Machine-learning estimates, not calculations

Si₂N₂O (space group Cmc2₁), P_N–Beᵢ / ML-estimated HSE06 / association energy (neutral defects, positive = bound) 0.96 eV
monoclinic HfO2 (space group P21/c), Al on Hf's site next to Sr on Hf's site / surrogate HSE06 / association energy ((Al_Hf-Sr_Hf)⁰ formed from Al_Hf⁰ + Sr_Hf⁰, positive = bound) 1.73 eV
tetragonal ZrO₂ (space group P4₂/nmc), diffusion of interstitial Pd, q=+1 / estimated HSE06 / migration barrier 1.27 eV
C (space group Fd-3m), Hᵢ–Naᵢ / estimated HSE06 / association energy (EF at the CBM, positive = bound) 2.14 eV